Values estimated by a neural network for possibly hypothetical materials (not calculations)

ML-r2SCAN with HSE06 band edges run on YAg on InAlP2(001) (remark: this method failed a lab check) finished: n-type SBH = 0.73 eV
ML-r2SCAN with HSE06 band edges run on Zr₃Si₂/6H-SiC (0001) interface (remark: this method failed a lab check) finished: n-type SBH = 0.75 eV
ML-r2SCAN with HSE06 band edges run on Ta₅Si₃/SiGe (001) interface (remark: this method failed a lab check) finished: n-type SBH = 0.65 eV
ML-r2SCAN with HSE06 band edges run on YRh/AlP (001) interface (remark: this method failed a lab check) finished: n-type SBH = 0.36 eV
ML-r2SCAN with HSE06 band edges run on Sc₂Pt/AlN (0001) interface (remark: this method failed a lab check) finished: n-type SBH = 2.78 eV
ML-r2SCAN with HSE06 band edges run on Cu/α-Ga₂O₃ (11-20) interface (remark: this method failed a lab check) finished: n-type SBH = 1.15 eV
ML-r2SCAN with HSE06 band edges run on WN on SiGe(110) (remark: this method failed a lab check) finished: n-type SBH = 0.55 eV
ML-r2SCAN with HSE06 band edges run on Ti₂Ga/ZnO (10-10) interface (remark: this method failed a lab check) finished: n-type SBH = -0.28 eV
ML-r2SCAN with HSE06 band edges run on TiRe on ZnO(10-10) (remark: this method failed a lab check) finished: n-type SBH = -0.22 eV
ML-r2SCAN with HSE06 band edges run on TiPt8 on BP(110) (remark: this method failed a lab check) finished: n-type SBH = 1.28 eV
ML-r2SCAN with HSE06 band edges run on ZrNi₂Si₂/ZnSe (001) interface (remark: this method failed a lab check) finished: n-type SBH = 1.15 eV
ML-r2SCAN with HSE06 band edges run on Cu2Sb on GaN(0001) (remark: this method failed a lab check) finished: n-type SBH = 0.82 eV
ML-r2SCAN with HSE06 band edges run on Ta5B6 on GaN(000-1) (remark: this method failed a lab check) finished: n-type SBH = 0.57 eV
ML-r2SCAN with HSE06 band edges run on ReSi on SiGe(001) (remark: this method failed a lab check) finished: n-type SBH = 0.79 eV
ML-r2SCAN with HSE06 band edges run on OsB₂/GaAs (001) interface (remark: this method failed a lab check) finished: n-type SBH = 0.56 eV
ML-r2SCAN with HSE06 band edges run on Rh₂P/Si (001) interface, with Ag segregated at the interface (remark: this method failed a lab check) finished: n-type SBH = 0.53 eV